A fitted model's guesses.

Calculations on ZnSn₂Cl₆ in P1, #1 with ML-r2SCAN+rVV10 (remark: without LO-TO splitting) yield a highest zone-center phonon of 307 cm⁻¹.

Calculations on a neutral In vacancy in In4Ga in P4/nbm (In-rich) with ML-r2SCAN yield a formation energy of 0.30 eV.

Calculations on a F_S center in Ca₃SeS₂ in P3̄m1, #164 with ML-HSE06 (remark: further charges may be stable) yield a transition level above valence band (+1/0) of 3.07 eV.

Calculations on the (0001) surface of Ti₈Ge₂C₃N₃ in P3̄m1, #164 with ML-r2SCAN yield a work function of 5.18 eV.

Calculations on TaMnCoIr in Pmmm, #47 with ML-r2SCAN yield an estimated band gap of 0.00 eV.

With ML-r2SCAN+U, we obtain for NiFeGaTe₄ in Imma, #74 (remark: without LO-TO splitting) a highest zone-center phonon of 233 cm⁻¹.

Calculations on the (001) surface of W₂Se₂NO₁₀ in C2/c, #15 (from the bulk band edges) with ML-HSE06 yield an ionization energy of 8.00 eV.

Calculations on O vacancy in Al6O8(O2) in P-1 (in the growth that favours it most) with ML-r2SCAN with HSE06 band edges (remark: further charges may be stable) yield a formation energy with Fermi level in mid gap of 0.77 eV.